ML estimates for known or invented materials (not first-principles results):

With ML-r²SCAN, we obtain for CaUSnTeO$_8$ (space group Pbcm) a static dielectric constant of 18.
Calculations on Ba2VSn2PO9 (space group P1) with ML-r²SCAN yield a hole effective mass of 5 m_e.
Calculations on Ca$_3$Mg$_2$Cu$_2$As$_4$ (space group P$\bar{3}$m1) with ML-LAK yield an E$_f$ of -1.0 eV per atom.
Calculations on Nb(110) in contact with MoN(0001) with ML-r2SCAN+rVV10 (remark: this method failed a lab check) yield a separation work of 5.3 J m⁻².
Calculations on the interface of Sr$_{0.5}$Ca$_{0.5}$SnO$_3$ with LaAl$_{0.5}$Sc$_{0.5}$O$_3$, coherently strained to (001)-oriented PrScO$_3$ with an ML model of a dielectric-dependent hybrid + SOC (remark: this method failed a lab check) yield a conduction-band edge of LaAl$_{0.5}$Sc$_{0.5}$O$_3$ above that of Sr$_{0.5}$Ca$_{0.5}$SnO$_3$ of 2.4 eV.
Calculations on melt-quenched amorphous Ge$_{85}$As$_5$S$_{10}$ with ML-r²SCAN (remark: a learned potential made the glass) yield a static relative permittivity ε$_r$ of 24.
With ML-r²SCAN, we obtain for the ZnLaAlTe$_4$ (103) surface (space group I$\bar{4}$) a specific surface energy of 0.4 J m⁻².
Calculations on the interface of Hg$_{0.625}$Zn$_{0.375}$Te with Zn$_{0.0625}$Cd$_{0.9375}$Te, coherently strained to (001)-oriented CdTe with ML-HSE06 + SOC (remark: this method failed a lab check) yield a valence-band edge of Hg$_{0.625}$Zn$_{0.375}$Te above that of Zn$_{0.0625}$Cd$_{0.9375}$Te of 0.4 eV.
Calculations on a hydrogen interstitial defect in LuBiO$_3$ (space group Pnma) (in the growth limit that most favours this defect) with ML-r2SCAN with HSE06 band edges (remark: further charges may be stable) yield a defect formation energy with E$_F$ halfway between the VBM and CBM of 1.1 eV.
With ML-HSE06, we obtain for the (11-24) surface of Bi2O3 (space group P31) (from the bulk band edges) an ionisation energy of 5.8 eV.
With ML-r²SCAN, we obtain for F and O on each other's sites in Lu$_2$Ga$_4$O$_3$F$_6$ (space group Cm) (charge: 0) a total energy change on exchanging the positions of two nearby atoms of 0.8 eV.
With ML-r²SCAN, we obtain for Li$_2$Mg$_4$Ga$_2$SeS$_7$ (space group I$\bar{4}$2m) a clamped-ion dielectric permittivity ε(∞) of 4.2.
With ML-r2SCAN+rVV10, we obtain for melt-quenched amorphous (Ta$_2$O$_5$)$_{0.475}$(Lu$_2$O$_3$)$_{0.192}$(TeO$_2$)$_{0.333}$ (remark: a learned potential made the glass) a density of 7.5 g cm⁻³.
With ML-HSE06+D3, we obtain for CdZnSe$_2$ (space group P3m1) a clamped-ion dielectric permittivity ε(∞) of 6.0.
Calculations on Sb(0001) on ZnGa2O4(001) (spinel structure) with ML-r2SCAN+rVV10 with HSE06 band edges yield an E$_c$ − E$_F$ at the interface of 1.3 eV.
With ML-r2SCAN+rVV10 with HSE06 band edges, we obtain for the Pd(110) (Fm$\bar{3}$m)/RuAs$_2$(001) (Pnnm) contact (remark: this method failed a lab check) an E$_c$ − E$_F$ at the interface of 0.6 eV.
With ML-r2SCAN+rVV10 with HSE06 band edges, we obtain for tellurium on the ruthenium site in ruthenium ditelluride (space group R3m) (remark: further charges may be stable) an E(0/-1) - E$_{VBM}$ of 0.8 eV.
Calculations on Ta$_6$Ga$_5$ (space group P6$_3$/mmc) with ML-r²SCAN yield an estimated band gap of 0.0 eV.
Calculations on the interface between Zn and In$_2$AsP(001) with ML-r2SCAN with HSE06 band edges (remark: this method failed a lab check) yield an E$_c$ − E$_F$ at the interface of 0.0 eV.
With ML-r2SCAN+rVV10, we obtain for Cu3Au(111) on BaWO4(101) (scheelite structure) (remark: this method failed a lab check) a separation work of 0.5 J m⁻².
With ML-r2SCAN+rVV10, we obtain for melt-quenched amorphous (SiO$_2$)$_{0.776}$(Al$_2$O$_3$)$_{0.093}$(ZrO$_2$)$_{0.131}$ (remark: a learned potential made the glass) a density of 2.6 g cm⁻³.
With ML-r2SCAN+rVV10, we obtain for amorphous Ge88Si12 oxide (remark: a learned potential made the glass) a density of 3.4 g cm⁻³.
Calculations on magnesium molybdate (space group C2/m) with ML-r²SCAN yield a hole effective mass of 7 m_e.
Calculations on P-3m1 Ge2As2Te5(0001) on Imma Zn2SnO4(100) [spinel (110)] with ML-r2SCAN+rVV10 with HSE06 band edges yield a valence-band edge of Ge$_2$As$_2$Te$_5$ above that of Zn$_2$SnO$_4$ of 2.0 eV.